According to ML-r2SCAN with HSE06's shift, non-crystalline In–Sn–W–O (21.1 at.% In, 6.9 at.% Sn, 6.6 at.% W and 65.3 at.% O) (remark: a learned potential made the glass; this method failed a lab check) has a predicted optical band gap Eg from the Tauc plot of 3.21 eV.
According to ML-r2SCAN with HSE06's shift, amorphous Al56Si35B9 oxide (remark: a learned potential made the glass; this method failed a lab check) has a predicted optical band gap Eg from the Tauc plot of 6.24 eV.
According to ML-r2SCAN with HSE06's shift, non-crystalline AsTeSe (atomic ratio As:Te:Se = 2:26:72) (remark: a learned potential made the glass; this method failed a lab check) has a predicted optical band gap Eg from the Tauc plot of 0.95 eV.
According to ML-r2SCAN with HSE06's shift, non-crystalline La–Zr–O–N (27.8 at.% La, 13.1 at.% Zr, 41.4 at.% O and 17.7 at.% N) (remark: a learned potential made the glass; this method failed a lab check) has a predicted optical band gap Eg from the Tauc plot of 3.20 eV.
At the ML-r2SCAN with HSE06's shift level, non-crystalline Ti–W–O (25.8 at.% Ti, 5.7 at.% W and 68.6 at.% O) (remark: a learned potential made the glass; this method failed a lab check) shows a predicted optical band gap Eg from the Tauc plot of 3.96 eV.
At the ML-r2SCAN with HSE06's shift level, non-crystalline Zn–Sn–Ge–W–O (11.6 at.% Zn, 10.2 at.% Sn, 7.4 at.% Ge, 6 at.% W and 64.8 at.% O) (remark: a learned potential made the glass; this method failed a lab check) shows a predicted optical band gap Eg from the Tauc plot of 3.61 eV.
According to ML-r2SCAN with HSE06's shift, non-crystalline Pb–La–Ta–O (20.2 at.% Pb, 11.3 at.% La, 8.9 at.% Ta and 59.5 at.% O) (remark: a learned potential made the glass; this method failed a lab check) has a predicted optical band gap Eg from the Tauc plot of 3.16 eV.
At the ML-r2SCAN with HSE06's shift level, amorphous Mo75Al25 oxide (remark: a learned potential made the glass; this method failed a lab check) shows a predicted optical band gap Eg from the Tauc plot of 4.06 eV.